Machine-learning estimates for real and hypothetical materials (not simulated directly)

Calculations on Ti₆Si₅ (110) [Ibam] with ML-r²SCAN yield a work function of 4.66 eV.